Estimated by a model fitted to DFT

At the ML-predicted r2SCAN+rVV10 level, Pm-3m PrCd(111) on Pm-3m KMgF3(100) (remark: this method failed a lab check: work of separation) shows a work of separation of 0.7 J/m².

According to ML-predicted r2SCAN+rVV10, orthorhombic Nb<sub>2</sub>B<sub>3</sub>(010)/cubic MgPd(100) has a work of separation of 4.6 J/m².

According to ML-predicted r2SCAN+rVV10, C40 TaGe<sub>2</sub>(0001)/rhombohedral SrSn<sub>2</sub>As<sub>2</sub>(0001) has a work of separation of 1.2 J/m².

At the ML-predicted r2SCAN+rVV10 level, orthorhombic HfSi<sub>2</sub>(010)/cubic LaN(100) (remark: this method failed a lab check: work of separation) shows a work of separation of 3.6 J/m².

At the ML-predicted r2SCAN+rVV10 level, Fd-3m LuRh2(111) on Pa-3 RuTe2(111) (remark: this method failed a lab check: work of separation) shows a work of separation of 2.9 J/m².

According to ML-predicted r2SCAN+rVV10, fcc Ag(100)/cubic ZnS(100) (remark: this method failed a lab check: work of separation) has a work of separation of 0.9 J/m².

At the ML-predicted r2SCAN+rVV10 level, rhombohedral Ni<sub>3</sub>Se<sub>2</sub>(10-11)/tetragonal CrO<sub>2</sub>(100) shows a work of separation of 0.9 J/m².

According to ML-predicted r2SCAN+rVV10, cubic FeCo(110)/rhombohedral Bi(0001) has a work of separation of 1.4 J/m².

According to ML-predicted r2SCAN+rVV10, hexagonal NbAu<sub>2</sub>(10-10)/hexagonal Sc<sub>5</sub>Ge<sub>3</sub>(0001) has a work of separation of 3.5 J/m².

According to ML-predicted r2SCAN+rVV10, trigonal Co<sub>2</sub>AlSi<sub>2</sub>(01-11)/half-Heusler HoNiSb(110) (remark: this method failed a lab check: work of separation) has a work of separation of 2.2 J/m².

At the ML-predicted r2SCAN+rVV10 level, hexagonal AlB<sub>2</sub>(0001)/cubic Li<sub>2</sub>Te(111) (remark: this method failed a lab check: work of separation) shows a work of separation of 0.5 J/m².

According to ML-predicted r2SCAN+rVV10, hexagonal Ru(0001)/rhombohedral ScBO<sub>3</sub>(10-11) (remark: this method failed a lab check: work of separation) has a work of separation of 0.8 J/m².

At the ML-predicted r2SCAN+rVV10 level, cubic ZnAl<sub>2</sub>O<sub>4</sub>(100)/tetragonal Ca<sub>2</sub>ZnN<sub>2</sub>(001) shows a work of separation of 1.6 J/m².

At the ML-predicted r2SCAN+rVV10 level, L21 Co<sub>2</sub>MnAl(100)/tetragonal FePt(100) shows a work of separation of 5.3 J/m².

At the ML-predicted r2SCAN+rVV10 level, TiSi<sub>2</sub>(111) [Fddd]/cubic RuGe(100) (remark: this method failed a lab check: work of separation) shows a work of separation of 3.1 J/m².

According to ML-predicted r2SCAN+rVV10, rutile RuO<sub>2</sub>(110)/α-V<sub>3</sub>S(110) has a work of separation of 4.2 J/m².